# Values estimated by a neural network for materials that may not exist

Task: estimate the ML-r2SCAN+rVV10 result for 2L-In2Te5 (SG 15) (remark: this method failed a lab check).
Answer: work of adhesion (Wad) 0.283 J/m2

Task: estimate the ML-r2SCAN+rVV10 result for bilayer MoSe3 (remark: this method failed a lab check).
Answer: work of adhesion (Wad) 0.336 J/m2